ML estimates for real and hypothetical materials:

vanadium ditelluride/1L antimony telluride junction; ML-r2SCAN+rVV10 with HSE06 band edges (remark: this method failed a lab check); Ec − EF at the interface 0.31 eV
orthorhombic MgNi2Ti [Cmcm]; ML-r2SCAN meta-GGA; bulk elastic modulus 126 GPa
trigonal Mg3Nb2Pd4 [P-3m1]; ML-r2SCAN meta-GGA; plasma frequency ωp 3.66 eV
tetragonal PtS4Zn3(1 2 2) [P42/m], from the bulk band edges; ML-HSE06 hybrid DFT; ionization potential (IP) 6.22 eV
copper (111)/molybdenum disilicide (101); ML-r2SCAN+rVV10 (remark: this method failed a lab check); work of separation 3.39 J m-2
cubic MoS6Y3 [Fm-3m]; ML-HSE06+D3; predicted E_gap 1.55 eV
monoclinic C5Cl2F4N2 [P21/c]; ML-r2SCAN+rVV10; CBM effective mass 5.3 m0
amorphous Si68Cu32 oxide; ML-r2SCAN with HSE06's shift (remark: a learned potential made the glass; this method failed a lab check); predicted optical gap E_opt from Tauc extrapolation 4.57 eV